Machine-learning estimates, not calculations

formula; symmetry; case; theory; remark; result
argutite (germanium dioxide); -; Co_i-F_O pair; surrogate hybrid DFT (HSE06); shallow levels aren't counted; transition level above valence band (+3/+2) 1.83 eV
zircon-type ZrSiO4; -; Mn_i-Al_Si pair; ML-estimated hybrid DFT (HSE06); shallow levels aren't counted; transition level above valence band (+2/+1) 2.24 eV
4H-SiC; P63mc; Ru on C's site next to interstitial Na; ML-predicted hybrid DFT (HSE06); shallow levels aren't counted; transition level above valence band (0/-1) 3.12 eV
baddeleyite (zirconia); -; Sc_Zr-Mn_Zr pair; estimated hybrid DFT (HSE06); shallow levels aren't counted; transition level above valence band (+1/0) 0.76 eV
zinc-blende gallium arsenide; -; Sr_Ga-C_As pair; estimated hybrid DFT (HSE06); shallow levels aren't counted; transition level above valence band (0/-1) 0.29 eV
ceria (CeO2); -; Si_Ce-N_O pair; surrogate hybrid DFT (HSE06); shallow levels aren't counted; transition level above valence band (+7/+5) 0.44 eV
wurtzite ZnO; P63mc; Al on Zn's site next to N on O's site; surrogate hybrid DFT (HSE06); shallow levels aren't counted; transition level above valence band (+1/0) 0.57 eV
monoclinic HfO2; P21/c; Ag on Hf's site next to a vacancy of O; estimated hybrid DFT (HSE06); shallow levels aren't counted; transition level above valence band (0/-1) 1.53 eV
C; Fd-3m; Be on C's site next to interstitial Li; ML-estimated hybrid DFT (HSE06); shallow levels aren't counted; transition level above valence band (+1/0) 0.37 eV
α-quartz SiO2; P3221; N on O's site next to Sb on Si's site; estimated hybrid DFT (HSE06); shallow levels aren't counted; transition level above valence band (0/-2) 6.3 eV
HfSiO4; I41/amd; Ag on Si's site next to a vacancy of Si; ML-hybrid DFT (HSE06); shallow levels aren't counted; transition level above valence band (-1/-2) 2.53 eV
h-BN; -; substitutional Cu on the B site complexed with substitutional Si on the N site; surrogate hybrid DFT (HSE06); shallow levels aren't counted; transition level above valence band (+2/+1) 1.26 eV
wurtzite GaN; P63mc; Ta on Ga's site next to interstitial F; ML-predicted hybrid DFT (HSE06); shallow levels aren't counted; transition level above valence band (+1/0) 2.86 eV
MgO; Fm-3m; N on O's site next to Zr on Mg's site; ML-predicted hybrid DFT (HSE06); shallow levels aren't counted; transition level above valence band (0/-1) 6.29 eV
anatase titanium dioxide; I4_1/amd; Li_i-Li_Ti pair; ML-estimated hybrid DFT (HSE06); shallow levels aren't counted; transition level above valence band (0/-2) 1.4 eV
2H-molybdenum disulfide; P6_3/mmc; Ti_Mo-La_Mo pair; ML-predicted hybrid DFT (HSE06); shallow levels aren't counted; transition level above valence band (0/-1) 0.26 eV
zinc-blende Si0.5Ge0.5; F-43m; Ni_Si-B_Si pair, ordered alloy; ML-hybrid DFT (HSE06); shallow levels aren't counted; transition level above valence band (+1/0) 0.01 eV
ordered Hf0.5Zr0.5O2; Pc; Cu_i-Si_Hf pair, ordered alloy; surrogate hybrid DFT (HSE06); shallow levels aren't counted; transition level above valence band (+3/+2) 0.68 eV
bixbyite indium oxide; Ia-3; K_i-V_O pair; ML-predicted hybrid DFT (HSE06); shallow levels aren't counted; transition level above valence band (+2/+1) 2.33 eV
cubic indium phosphide; F-43m; Ni_i-Sc_In pair; ML-estimated hybrid DFT (HSE06); shallow levels aren't counted; transition level above valence band (+1/0) 0.41 eV
alpha-beryllium oxide; -; N_i-F_O pair; estimated hybrid DFT (HSE06); shallow levels aren't counted; transition level above valence band (+2/+1) 1.76 eV
calcium fluoride; Fm-3m; N_i-O_F pair; surrogate hybrid DFT (HSE06); shallow levels aren't counted; transition level above valence band (-1/-2) 5.38 eV
zinc-blende ZnSe; -; N_i-Cr_i pair; ML-estimated hybrid DFT (HSE06); shallow levels aren't counted; transition level above valence band (+2/+1) 0.01 eV
zinc-blende aluminum arsenide; -; O_As-Li_Al pair; ML-estimated hybrid DFT (HSE06); shallow levels aren't counted; transition level above valence band (0/-1) 0.37 eV